# ML estimates for known or invented materials (not first-principles results)

With ML-r2SCAN, we obtain for Zn2Pt [Fddd] an Im ε_inter at ħω = 5 eV of 7.74. With ML-r2SCAN, we obtain for La6Mg2Al3In4Ga2 [Immm] an Im ε_inter at ħω = 5 eV of 7.37. With ML-r2SCAN, we obtain for Ca6Mg5Zn4Ga21Ag [P4mm] an Im ε_inter at ħω = 5 eV of 4.21. With ML-r2SCAN, we obtain for CrBeB4 [P6/mmm] an Im ε_inter at ħω = 5 eV of 7.97.